an ML model of the study of a defect (r2SCAN, against HSE06's band edges) gives interstitial H in Sn₂MgCa₂Li₂Te₆ in R-3m, no. 166 (remark: further charges may be stable) a defect formation energy for a midgap Fermi level, minimized over the allowed atomic chemical potentials of 1.47 eV.

ML-r2SCAN+rVV10 gives BaSrTi₂O₆(100) [perovskite (110)] with a SmRh(100) overlayer (remark: this method failed a lab check) a work of separation of 2.01 J/m².

ML-DFT (r2SCAN) predicts that the (112) face of Bi₂CaLi in P4/nmm, no. 129 has a work function of 3.89 eV.

ML-DFT (r2SCAN) gives amorphous Si93Y7 oxynitride with 10% N (remark: a learned potential made the glass) a predicted electronic band gap taking tail states into account of 4.06 eV.

ML-DFT (r2SCAN) predicts that ZnCo₂As₂ in P-3m1, no. 164 has a resistivity ρ at 300 K of 26.0 micro-ohm cm.

ML-r2SCAN+U and HSE06 gives V₃MnCa₂NaB₂O₁₃ in P-1, no. 2 a static dielectric constant of 22.5.

ML-r2SCAN+rVV10 gives 1L-Bi₂Te₃ supported on Ru(10-11) an unrelaxed work of separation W_sep of 2.98 J/m².

ML-DFT (r2SCAN) predicts that Y2ScPS3O16 in P1 has an ε∞ of 2.66.

ML-r2SCAN+rVV10 gives Zn₂BeSr₃Se₆ in P6₃mc, no. 186 a κL (avg., isotopically pure, 300 K, r2SCAN-BTE) of 1.52 W/mK.

ML-r2SCAN+D3 gives amorphous As43Si30Te27 (remark: a learned potential made the glass) a predicted Eg excluding tail states of 1.33 eV.

ML-r2SCAN+rVV10 gives the Ti-terminated 211 MAX-structured Ti₂AlN(0001)–Al(111) interface (remark: this method failed a lab check) a work of separation of 3.97 J/m².

ML-HSE06 with spin–orbit coupling gives the Ge/InₓAl₁₋ₓP (x = 0.625) heterojunction (substrate: Ge(001)) (remark: this method failed a lab check) an Ev(Ge) - Ev(In₀.₆₂₅Al₀.₃₇₅P) of 1.13 eV.

ML-DD-r2SCANH with spin-orbit coupling predicts that BaSrOSe in Pca21 has a predicted band gap Eg of 3.99 eV.

ML-DFT (r2SCAN) predicts that Nb₇TmO₁₂ in P2₁/c, no. 14 has an electron effective mass of 4.1 mₑ.

ML-r2SCAN+rVV10 gives ordered LaSb₀.₇₅P₀.₂₅ in P-43m, no. 215 an average linear thermal expansion coefficient at room temperature of 8.7 ppm/K.

ML-DFT (r2SCAN) predicts that amorphous Si56La44 oxynitride with 20% N (remark: a learned potential made the glass) has a formation energy of -2.91 eV/atom.

ML-DFT (r2SCAN) predicts that the (101) surface of ScHfZr2N4 in P2/m has a work function of 2.11 eV.

ML-hybrid DFT (HSE06) predicts that arsenic(V) oxide in P4₂/mnm, no. 136 has a formation energy of -1.02 eV/atom.

ML-DFT (r2SCAN) gives SrNaP₃O₉ in P-1, no. 2 (T = 300 K) a lattice thermal conductivity κ_pure of isotopically pure material of 1.60 W/mK.

ML-r2SCAN with HSE06's shift predicts that a-Ag₅Hf₂₃Se₇₂ (remark: a learned potential made the glass; this method failed a lab check) has a predicted optical gap E_opt from Tauc extrapolation of 1.74 eV.

ML-DFT (r2SCAN) gives Cu and Ni on each other's sites in Sc2V2Cu2AuNi in P-4m2 (charge: 0) a site-exchange energy for two neighboring atoms of -0.21 eV.

ML-DFT (r2SCAN) predicts that amorphous La80Ti20 oxide (remark: a learned potential made the glass) has a dielectric constant κ (static) of 25.5.

ML-r2SCAN+rVV10 gives the CoO-terminated delafossite-structured PtCoO₂(01−11)–AgMg(110) interface (remark: this method failed a lab check) a work of separation of 2.54 J/m².

ML-DFT (r2SCAN) predicts that Cr₂HfB₂ in P-1, no. 2 has a bulk modulus K of 214 GPa.

ML-DFT (r2SCAN) predicts that the (11-1) face of ordered InAsSe₀.₅S₁.₅ in C2, no. 5 has a surface energy γ of 0.32 J/m².

ML-r2SCAN on a learned potential's paths gives Ge interstitial migration in Cr₂CaBa₃SiGe₄ in P4/m, no. 83 (path: the easiest) a migration barrier of 0.64 eV.

ML-r2SCAN+rVV10 gives Ge₁₄H₁₉NO in Pc, no. 7 an electron effective mass of 0.76 mₑ.

ML-HSE06 with spin–orbit coupling gives the ZnₓCd₁₋ₓSe (x = 0.1875)/Zn₀.₃₇₅Cd₀.₅₆₂₅Mg₀.₀₆₂₅Se heterojunction (substrate: ZnTe(001)) (remark: this method failed a lab check) an Ec(Zn₀.₃₇₅Cd₀.₅₆₂₅Mg₀.₀₆₂₅Se) - Ec(Zn₀.₁₈₇₅Cd₀.₈₁₂₅Se) of 0.18 eV.

ML-DFT (r2SCAN) gives Hf₂Pd on an AlSb(110) substrate an interfacial energy σ of 0.52 J/m².

ML-DFT (r2SCAN) gives the (11-2) face of AlSnHf₂ in C2/m, no. 12 a work function of 4.32 eV.

ML-r2SCAN+rVV10 with HSE06 band edges gives Mo₅Si₃(110) on a LaGaO₃(001) substrate (remark: this method failed a lab check) a Schottky barrier height for electrons of 1.79 eV.

ML-DFT (r2SCAN) predicts that the (011) face of VTiGe in Pnma, no. 62 has a work function of 4.00 eV.